Surrogate-model predictions for real and hypothetical materials (not simulated directly).

compound  symmetry  case  theory  remark  result
AgCu₃Na₂F₉  P2/m  -  ML-r2SCAN and HSE06  -  static relative permittivity 7
NbVWRu  F-43m  -  ML-r²SCAN  -  predicted band-gap energy 0.0 eV
Cs2MoO4  Pnma  (100) surface, from the bulk band edges  ML-r²SCAN  -  VBM depth below vacuum 6.2 eV
W₄PtSi₃  I4/mcm  (211) facet  ML-r²SCAN  -  electron work function 4.7 eV
interface of Ba₀.₅Pb₀.₅Zr₀.₅Sn₀.₅O₃ with PbTi₀.₇₅Zr₀.₂₅O₃ on CaHf₀.₅Sn₀.₅O₃(001)  -  -  an ML model of a dielectric-dependent hybrid + SOC  this method failed a lab check  CBO (second layer − the first layer) -1.2 eV
cubic NbRuSb(110) with a cubic ZrO₂(110) overlayer  -  -  ML-r2SCAN+rVV10 with HSE06 band edges  -  VBO (film − the substrate) -3.4 eV
ZnY  Pm3̄m  point defect Vac(Zn) (q = 0), Zn-rich regime  ML-r²SCAN  -  E_form 1.4 eV
CaIr2P2  P3221  O on P's site  ML-HSE  further charges may be stable  (0/1-) defect level above the top of the valence band 0.2 eV
glassy Si₀.₅₆Ge₀.₃₃Zr₀.₁₁O₂  -  -  ML-r2SCAN with HSE06's shift  a learned potential made the glass; this method failed a lab check  predicted Tauc gap 5.9 eV
W₁₈Se₃₅S  P3m1  -  ML-r2SCAN+rVV10  -  enthalpy of formation -0.6 eV atom⁻¹
Ba2ZnMoO6  Fm-3m  Sr on Ba's site  ML-DD-RSH-CAM  further charges may be stable  (1+/0) defect level above the top of the valence band 1.3 eV
AuTcSc₂  Fm3̄m  -  ML-r²SCAN  -  plasma frequency ωp 4.1 eV